# Output of a DFT surrogate for known or invented materials (not first-principles results)

orthorhombic Ba$_{10}$RaMn$_{2}$As$_{8}$ in Pnma, No. 62 / ML-r2SCAN shifted to the HSE06 gap / optical absorption edge at 1 μm⁻¹ (direct transitions only): 1.10 eV
orthorhombic Sr$_{4}$Mn$_{3}$O$_{7}$(AlO$_{3}$) in Amm2, No. 38 / ML-r2SCAN / magnetisation μ$_{0M}$: 0.007 T
(001)-oriented tetragonal Cu$_{6}$TaNbS$_{8}$ surface in P-4m2, No. 115, from the bulk band edges / ML-r2SCAN / E$_{vac}$ − E$_{CBM}$: 2.88 eV
hexagonal Y$_{3}$In$_{3}$Fe$_{3}$Ni$_{10}$Pd$_{2}$ in P-62m, No. 189 / ML-r2SCAN / minimum plasma energy ħω_p: 2.56 eV